* antifluorite Li2O(111)/c-BN(110) heterojunction: ML-r²SCAN+rVV10 with HSE06 band edges Ev(film) - Ev(substrate) 1.28 eV
* Fd-3m NdMg2(100) on F-43m GaP(100): ML-r²SCAN+rVV10 (remark: this method failed a lab check) work of separation 2.57 J/m2
* Cu(111)/orthorhombic perovskite-structured CaZrO3(001) stack: ML-r²SCAN+rVV10 (remark: this method failed a lab check) work of separation 1.10 J/m2
* SnSe2 monolayer/Sc(0001) interface: ML-r²SCAN+rVV10 with HSE06 band edges (remark: this method failed a lab check) electron barrier height 0.41 eV
* ZrSn2O6 [Pbcn, no. 60]: ML-r2SCAN bulk modulus 192 GPa
* amorphous Lu0.6Hf0.4O1.24N0.31/4H-SiC heterojunction: ML-r²SCAN with hybrid band edges (remark: a learned potential made the glass; this method failed a lab check) conduction-edge offset (barrier for electrons) 0.16 eV
* Na3BO3 [R-3c, no. 167], vacant B site: ML-HSE06 (remark: further charges may be stable) acceptor ionization energy (0/1−) 2.60 eV
* Si3N4 [P31c, no. 159], interstitial Si: ML-HSE06 (remark: further charges may be stable) donor level (1+/0) above Ev 3.74 eV
* Ni3Bi on amorphous Al2O3: ML-r2SCAN (remark: a learned potential made the glass) unrelaxed W_sep 0.21 J/m2
* CuPd7Se8 [Pm, no. 6], (101) facet: ML-r2SCAN S adsorption energy (r2SCAN) -0.09 eV
* pyroxene-type BiGaO3(001)/rhombohedral NaHF2(01-12): ML-r²SCAN+rVV10 (remark: this method failed a lab check) work of separation 0.54 J/m2
* MoSe2 monolayer/Zr(0001) interface: ML-r²SCAN+rVV10 unrelaxed work of adhesion 2.21 J/m2
* ReOs6Ru [Pmm2, no. 25]: ML-r2SCAN estimated E_gap 0.00 eV
* KInBiSb2P [Cm, no. 8]: ML-r2SCAN isotope-pure κph at T = 300 K, averaged over directions (BTE, r2SCAN) 1.44 W/m-K
* Li2MgAlAsO6 [P1, no. 1], 300 K: ML-r2SCAN κL (isotopically pure) 12.0 W/m-K
* cubic CoCr2O4(100)/orthorhombic RuP2(010): ML-r²SCAN+rVV10 (remark: this method failed a lab check) work of separation 2.00 J/m2
* Sc6Mg2C [Fm-3m], neutral Mg vacancy, Mg-rich: ML-r2SCAN formation enthalpy 2.32 eV
* tetragonal ZnGeP2(100)/trigonal Tm2O2S(0001) heterojunction: ML-r²SCAN+rVV10 with HSE06 band edges (remark: 4f levels left out) Ev(film) - Ev(substrate) 1.53 eV
* RbPrZnSe3 [Cmcm, no. 63]: ML-r2SCAN isotope-pure κph at T = 300 K, averaged over directions (BTE, r2SCAN) 1.03 W/m-K
* Na3ScO3 [R-3, no. 148], temperature: 300: ML-r2SCAN isotope-pure κph at T = 300 K, averaged over directions (BTE, r2SCAN) 4.9 W/m-K
* Er10Mg10Cu2Ir3 [Immm, no. 71]: ML-r2SCAN bulk modulus 59 GPa
* Cu4O(PO4)2 [P2/c]: ML-r²SCAN and HSE06 ε∞ 3.37
* Ra2Ti10SnO24 [R3, no. 146], (0001) facet, from the bulk band edges: ML-r2SCAN ionisation energy 6.31 eV
* L10 MnPt(110)/rhombohedral Sr3P2O8(0001): ML-r²SCAN+rVV10 with HSE06 band edges (remark: this method failed a lab check) electron barrier height 3.52 eV
* Nb4Re2H2Se5N4 [P-4m2, no. 115]: ML-r2SCAN average linear thermal expansivity at T = 300 K 6.6 10⁻⁶/K
* Na19S81 glass: ML-r²SCAN+rVV10 (remark: a learned potential made the glass) dens. 2.36 g/cm^3
* Mn3Pd7Cu2 [Fmmm, no. 69]: ML-r2SCAN formation energy per atom -0.35 eV atom⁻¹
* 22.7B2O3-43.8ZnO-21.1Ta2O5-12.5La2O3 glass (mol%): ML-r²SCAN+rVV10 (remark: a learned potential made the glass) dens. 5.92 g/cm^3
* Sr2CaPt [Pnma]: ML-r2SCAN modulus of elasticity in shear 13.3 GPa
* SnGe9 [P-1, no. 2]: ML-HSE06 estimated E_gap 0.56 eV
* Fr7ScTa7CuO23 [P21]: ML-r2SCAN ε∞ 3.83
* PbMo/amorphous ZrO2 interface: ML-r2SCAN (remark: a learned potential made the glass) unrelaxed W_sep 0.35 J/m2